# Surrogate-model predictions for known or invented materials (not calculations)

When Be migration by the interstitial mechanism in Be2CSiN4 (I-4) (charge: 2, path: the easiest) is calculated with ML-HSE06 on a learned potential's paths, the migration energy ΔEm is 0.7 eV. When O migration by the vacancy mechanism in FeO (P-62m) (path: the easiest) is calculated with ML-r2SCAN on a learned potential's paths, the migration energy ΔEm is 1.0 eV. When vacancy-mediated tungsten self-diffusion in Hg3WO4 (#15) (ion charge: 2, path: the easiest) is calculated with ML-HSE06 on a learned potential's paths, the migration energy ΔEm is 2.2 eV. We ran ML-r2SCAN on a learned potential's paths on vacancy-mediated calcium self-diffusion in Ca4PtO6 (#167) (ion charge: 2, path: the easiest) and found that its migration energy ΔEm is 1.3 eV. When vacancy-mediated sulfur self-diffusion in Tb2HfS5 (#62) (ion charge: -2, path: the easiest) is calculated with ML-r2SCAN+rVV10 on a learned potential's paths, the migration energy ΔEm is 1.1 eV. When Ca migration by the vacancy mechanism in CaNb2O6 (C2/m) (charge: 2, path: the easiest) is calculated with ML-r2SCAN on a learned potential's paths, the migration energy ΔEm is 1.6 eV. We ran ML-r2SCAN on a learned potential's paths on vacancy-mediated oxygen self-diffusion in dimagnesium titanate (#165) (ion charge: -2, path: the easiest) and found that its migration energy ΔEm is 0.9 eV. We ran ML-r2SCAN on a learned potential's paths on vacancy-mediated nitrogen self-diffusion in Be7Si2C5N14 (#2) (ion charge: -3, path: the easiest) and found that its migration energy ΔEm is 2.2 eV.